crystal; space group; theory; predicted band gap [eV]
Ba3In2TeO9; P-3m1; ML-r2SCAN; 0.93
BaYNi2B4Pd4; Pc; ML-r2SCAN; 0.00